Surrogate-model predictions

Q: What does surrogate r2SCAN+rVV10 give for C2/m Nb6C5(021) on Pm-3m MgPd(110)?
A: The work of interfacial separation is 2.5 J/m^2.

Task: estimate the surrogate r2SCAN+rVV10 result for Cmcm TiSi2(010)/Fm-3m HfC(100).
Answer: work of interfacial separation 2.6 J/m^2

Task: estimate the surrogate r2SCAN+rVV10 result for Fm-3m Co2MnGe(100)/Fm-3m Ni(111).
Answer: work of interfacial separation 4.4 J/m^2

Q: What does surrogate r2SCAN+rVV10 give for R3c BiAlO3(11-20)/P6_3/mmc LiO(10-10)?
A: The work of interfacial separation is 0.5 J/m^2.

Q: What does surrogate r2SCAN+rVV10 give for P2_13 PdGa(100)/P-3m1 Hf2N2S(01-11) (remark: this method failed a lab check: work of separation)?
A: The work of interfacial separation is 1.2 J/m^2.

Task: estimate the surrogate r2SCAN+rVV10 result for Pa-3 CuS2(100)/P2_1/m ZrTe3(001).
Answer: work of interfacial separation 0.3 J/m^2

Task: estimate the surrogate r2SCAN+rVV10 result for I4_1/amd Mo2N(101)/P2_1/m HfTe3(001).
Answer: work of interfacial separation 2.1 J/m^2

Q: What does surrogate r2SCAN+rVV10 give for I4/mmm La2BiO2(103) on P4/mmm MnPt(101)?
A: The work of interfacial separation is 1.6 J/m^2.